Machine-learning estimates, not calculations

crystal; theory; remark; result
Pnnm FeAs2(101) on Pnma SrHfO3(010); surrogate r²SCAN+rVV10; -; work per unit area to separate the interface into two free surfaces 1 J m⁻²
Ni2Ge (001) on top of Ca (111); surrogate r²SCAN+rVV10; -; work per unit area to separate the interface into two free surfaces 2.8 J m⁻²
LaPd3 (111) on top of LaPb3 (111); surrogate r²SCAN+rVV10; -; work per unit area to separate the interface into two free surfaces 1.8 J m⁻²
NdGa2 (0001) on top of TaSb2 (10-1); surrogate r²SCAN+rVV10; -; work per unit area to separate the interface into two free surfaces 2.1 J m⁻²
SrZnF4 (112) on top of GaAs (111)B; surrogate r²SCAN+rVV10; -; work per unit area to separate the interface into two free surfaces 0.6 J m⁻²
Pbcn W2C(101) on Fm-3m Cu(110); surrogate r²SCAN+rVV10; -; work per unit area to separate the interface into two free surfaces 4.1 J m⁻²
Tm (0001) on top of monoclinic MoO2 (010); surrogate r²SCAN+rVV10; -; work per unit area to separate the interface into two free surfaces 3.9 J m⁻²
Pnma NiSi(111) on Fm-3m ZrO2(111); surrogate r²SCAN+rVV10; this method failed a lab check: work of separation; work per unit area to separate the interface into two free surfaces 1.5 J m⁻²
Fddd TiSi2(111) on Fm-3m Co(110); surrogate r²SCAN+rVV10; -; work per unit area to separate the interface into two free surfaces 3.9 J m⁻²
Sc3InN (110) on top of Mg (10-11); surrogate r²SCAN+rVV10; -; work per unit area to separate the interface into two free surfaces 1.6 J m⁻²
Zn (0001) deposited on NbC (001); surrogate r²SCAN+rVV10; this method has passed no lab check, and failed one on pairs that react; reversible work per unit area to separate the interface into two free surfaces 1.5 J m⁻²
LiPd (10-10) on top of TiSe (10-10); surrogate r²SCAN+rVV10; -; work per unit area to separate the interface into two free surfaces 1.8 J m⁻²
P63/mcm Ti5Si3(10-10) on P6/mmm ZrB2(10-11); surrogate r²SCAN+rVV10; -; work per unit area to separate the interface into two free surfaces 4.1 J m⁻²
NdCd (110) on top of Zr3AlN (010); surrogate r²SCAN+rVV10; -; work per unit area to separate the interface into two free surfaces 2.7 J m⁻²
ZrGe2 (001) on top of AgScSe2 (10-14); surrogate r²SCAN+rVV10; this method failed a lab check: work of separation; work per unit area to separate the interface into two free surfaces 1.4 J m⁻²
Yb (111) on top of VTc (111); surrogate r²SCAN+rVV10; -; work per unit area to separate the interface into two free surfaces 2.8 J m⁻²